Estimates for ideal, clean interfaces

- film of Ag(110) on Ba3Nb2O8(01-12): ML-predicted r2SCAN+rVV10 (remark: this method failed a lab check: work of separation) W_sep 0.59 J/m2
- film of HfIr3(100) on Bi2In4S9(100): ML-predicted r2SCAN+rVV10 (remark: this method failed a lab check: work of separation) W_sep 2.81 J/m2
- film of Nb(110) on LiTl(110): ML-predicted r2SCAN+rVV10 W_sep 2.11 J/m2
- film of TbHg(111) on β-Co(110): ML-predicted r2SCAN+rVV10 W_sep 3.37 J/m2
- film of AuSn(10-11) on RbCl(100): ML-predicted r2SCAN+rVV10 (remark: this method failed a lab check: work of separation) W_sep 0.4 J/m2
- film of NbAu2(11-20) on Cu2ZnSiTe4(001): ML-predicted r2SCAN+rVV10 (remark: this method failed a lab check: work of separation) W_sep 1.63 J/m2
- film of CoO(100) on AgI(110): ML-predicted r2SCAN+rVV10 W_sep 0.42 J/m2
- film of Co2Si(001) on MnPt(110): ML-predicted r2SCAN+rVV10 W_sep 3.7 J/m2
- CuZn(110)/Sr-terminated SrMoO3(001) (cubic perovskite type) interface: ML-predicted r2SCAN+rVV10 (remark: this method has passed no lab check, and failed one on pairs that react) W_sep 1.17 J/m2
- Pd(111) on LaInO3(001) (orthorhombic perovskite structure): ML-predicted r2SCAN+rVV10 (remark: this method failed a lab check: a work of adhesion's change between two substrates) W_sep 1.68 J/m2
- film of Mo3Ga(110) on ZnGa2O4(110): ML-predicted r2SCAN+rVV10 (remark: this method failed a lab check: work of separation) W_sep 2.47 J/m2
- film of HoRh(100) on BaSi2O5(100): ML-predicted r2SCAN+rVV10 (remark: this method failed a lab check: work of separation) W_sep 0.76 J/m2